These calculated values have been blurred a little, so none is exact

crystal, symmetry, case, theory, remark, result
diamond-cubic Ge, Fd-3m, substitutional P on the Ge site as a nearest neighbour of one N atom in place of a host Ge atom, approximate HSE06, -, defect-pair binding energy for N_Ge(-1) + P_Ge(+1) → N_Ge–P_Ge(0) 0.62 eV
α-Al2O3, -, Zn on Al's site, approximate HSE06, -, transition level above valence band (+1/0) 0.93 eV
monoclinic ZrO2, -, first-neighbour pair formed by interstitial O and one Ta atom in place of a host Zr atom, approximate HSE06, -, charge-neutral pair binding energy 1.74 eV
alpha-quartz GeO2, P3121, Si on Ge's site next to Y on Ge's site, approximate HSE06, Si_Ge–Y_Ge can rearrange into a lower defect; Y_Ge can rearrange into a lower defect, neutral-state association energy 0.17 eV
"SiGe, ordered as zinc blende (the real alloy is random)", -, one P atom in place of a host Ge atom and P occupying one Ge site on neighbouring sites, approximate HSE06, P_Ge–P_Ge(0) can rearrange into a lower defect; P_Ge–P_Ge can rearrange into a lower defect, binding energy of the pair in charge state 0 0.1 eV
quartz (SiO2), P3221, one Zr atom in place of a host Si atom with the O_i defect as its nearest neighbour, approximate HSE06, -, "energy lowering upon pairing, Zr_Si(0) + O_i(+1) → Zr_Si–O_i(+1) 1.22 eV"
CdTe, F-43m, "vacancy-mediated Al diffusion, zinc-blende, on Cd's site, paired with a vacancy of Cd, charge -1", approximate r2SCAN, -, energy barrier for diffusion (excluding formation) (in all three dimensions) 1.92 eV
monoclinic HfO2, -, Sn on Hf's site next to Ta on Hf's site, approximate HSE06, some electrons of Sn_Hf–Ta_Hf(-2) may be the host's own, CBM-referenced depth of ε(-1/-2) 0.7 eV
h-BN, P63/mmc, 1NN complex of Mg on the B sublattice with a vacancy on the N sublattice, approximate HSE06, -, CBM-referenced depth of ε(+1/0) 4.56 eV
diamond cubic Si, Fd-3m, Pt replacing a Si atom beside an Al atom occupying a Si site, approximate HSE06, -, 0/-1 transition level relative to the CBM (downward) 0.5 eV
hexagonal La2O3, P-3m1, C in place of one O atom, approximate HSE06, the host may rearrange around C_O(+4); the host may rearrange around C_O(+2), ε(+4/+2) − E_V 2.81 eV
wurtzite GaN, P63mc, C substituting for N next to substitutional Fe on the Ga sublattice, approximate HSE06, C_N–Fe_Ga(+3) has rearranged away from the named sites, +3/0 thermodynamic level (from VBM) 0.26 eV